Estimated by a model fitted to DFT

At the ML-HSE06 level, the Sn_Hf-H_i complex in HfO2 (Pca21) shows a binding energy (positive if they attract) (between neutral defects) of 0.96 eV.
At the ML-predicted HSE06 level, Al on Si's site next to interstitial N in silicon shows a fixed-charge binding energy (q = 0) of 1.15 eV.
According to ML-predicted HSE06, the first-neighbour pair formed by one Na atom in an interstitial position and one F atom in an interstitial position in α-quartz SiO2 has a E_B (neutral) of 6.76 eV.
According to estimated HSE06, the W_Ga substitutional defect directly beside Mg on the Zn sublattice in InGaZnO4 (P2/m) (an ordered alloy) has an energy gain upon Mg_Zn(0) + W_Ga(+3) → Mg_Zn–W_Ga(+3) of 0 eV.
According to ML-predicted HSE06, a nearest-neighbor pair of an extra, interstitial Ni atom and substitutional Mg on the Ga sublattice in ZB GaAs has a binding energy, neutral complex from neutral partners of 0.77 eV.
At the ML-HSE06 level, a vacant F site as a nearest neighbour of the C_Ca substitutional defect in fluorite CaF2 shows a complex binding energy, C_Ca(-2) + v_F(+1) → C_Ca–v_F(-1) of 1.88 eV.
At the ML-HSE06 level, a complex of calcium on the tungsten site and a lithium atom at an interstitial site in bulk 2H-WSe2 shows a binding energy for all-neutral constituents of 1.77 eV.
According to ML-estimated HSE06, Ca substituting for Al next to a F atom occupying an O site in theta-Al2O3 has a binding energy (attraction positive) for Ca_Al(-1) + F_O(-1) → Ca_Al–F_O(-2) of 0.58 eV.
At the ML-predicted HSE06 level, a complex of the Sc_Si substitutional defect and one Sn atom in place of a host C atom at nearest-neighbour separation in 4H-SiC shows a binding energy (positive if they attract) (Fermi level at the conduction band's bottom) of 0.02 eV.
At the surrogate HSE06 level, the first-neighbour pair formed by the N_O substitutional defect and interstitial Fe in cubic In2O3 shows a binding energy at E_F = mid-gap of 0.61 eV.
According to ML-predicted HSE06, a complex of substitutional O on the N sublattice and interstitial Co in cubic BN has a binding energy in the neutral charge state of 2.34 eV.
According to estimated HSE06, a Fe atom occupying a Hf site paired with Si in place of one Zr atom in HfZrO4 (Pc) (an ordered alloy) has a binding energy (positive if they attract) (Fe_Hf(0) + Si_Zr(0) → Fe_Hf–Si_Zr(0)) of 0.4 eV.
At the surrogate HSE06 level, Be on Ga's site next to interstitial Fe in alpha-GaN shows a binding energy (attraction positive) for Be_Ga(-1) + Fe_i(+1) → Be_Ga–Fe_i(0) of 1.23 eV.
At the ML-estimated HSE06 level, the P_Si-Co_i complex in Si2N2O (Cmc21) shows a binding energy with the Fermi level at the conduction band's bottom of 0.67 eV.
According to estimated HSE06, W substituting for Ge paired with W at a site normally held by Ge at nearest-neighbour distance in rutile GeO2 (P42/mnm) has a binding energy (positive if they attract) (W_Ge(+1) + W_Ge(+2) → W_Ge–W_Ge(+3)) of -0.44 eV.
According to ML-estimated HSE06, Ba on Mg's site next to F on O's site in MgO (Fm-3m) has a fixed-charge binding energy for Ba_Mg(0) + F_O(+1) + 2 e⁻ → Ba_Mg–F_O(-1) of 0.86 eV.
At the ML-predicted HSE06 level, the nearest-neighbour configuration of substitutional Si on the Mo site and the Zr_Mo substitutional defect in bulk 2H-MoS2 shows a charge-conserving binding energy for Si_Mo(0) + Zr_Mo(-2) + h⁺ → Si_Mo–Zr_Mo(-1) of 0.47 eV.
At the ML-estimated HSE06 level, C on Ga's site next to interstitial vanadium (V, which isn't a vacancy) in zinc-blende GaP (F-43m) shows a binding energy (positive = bound) for (C_Ga–vanadium_i)′ formed from C_Ga′ + vanadium_i^{×} of 1.72 eV.
At the ML-HSE06 level, Ba on Ce's site next to Te on O's site in fluorite CeO2 shows a charge-conserving binding energy for Ba_Ce(-2) + Te_O(0) → Ba_Ce–Te_O(-2) of 0.64 eV.
At the ML-HSE06 level, S in place of one O atom paired with interstitial Cu in baddeleyite (ZrO2) shows a binding energy, neutral complex from neutral partners of 0.66 eV.
At the ML-estimated HSE06 level, a nearest-neighbor pair of a cobalt atom at an interstitial site and silicon replacing a carbon atom in diamond (C) shows a complex binding energy for total charge 0 of 0.13 eV.
At the estimated HSE06 level, Si on O's site next to a vacancy of O in anatase TiO2 shows a fixed-charge binding energy (q = +6) of -0.09 eV.
According to ML-HSE06, the first-neighbour pair formed by the Sn_Ge substitutional defect and one Sc atom in place of a host Si atom in zinc-blende SiGe (F-43m) (an ordered alloy) has a binding energy (positive if they attract) (Sc_Si(-1) + Sn_Ge(0) → Sc_Si–Sn_Ge(-1)) of 0.02 eV.
According to ML-predicted HSE06, the 1NN complex of Fe at an interstitial site with a vacancy on the O sublattice in litharge-type SnO has an equilibrium binding energy at mid-gap of 1.03 eV.
At the ML-estimated HSE06 level, substitutional Ga on the W sublattice paired with a Ta_W substitution in bulk 2H-WS2 shows a binding energy (positive if they attract) (between neutral defects) of 0.13 eV.
At the ML-HSE06 level, Zn replacing an In atom paired with a N atom at an interstitial site in zinc-blende InP shows a binding energy (positive if they attract) (Fermi level at the conduction band's bottom) of -0.12 eV.
At the ML-HSE06 level, the Sb_Ge-Ge_i pair in germanium shows a binding energy for Sb_Ge(+1) + Ge_i(0) + e⁻ → Sb_Ge–Ge_i(0) of 0.16 eV.
According to estimated HSE06, the nearest-neighbour pair of C occupying one O site and an extra Li atom between lattice sites in zincite (ZnO) has an energy released by the reaction C_O(0) + Li_i(+1) → C_O–Li_i(+1) of 0.2 eV.
According to ML-estimated HSE06, substitutional In on the Al site and one Fe atom in place of a host Al atom side by side in wurtzite AlN (P63mc) has a pair binding energy at total charge -1 of 0.03 eV.